Task: estimate the ML-r²SCAN+rVV10 with HSE06 band edges result for Fe_Sc in ScAsS₃ [Pnma, no. 62] (remark: further charges may be stable).
Answer: donor level (+1/0) above E_v 0.4 eV

Q: What does ML-HSE give for Va_N in Cd₂VN₃ [Cmc2₁, no. 36] (remark: further charges may be stable)?
A: The donor level (+1/0) above E_v is 1.7 eV.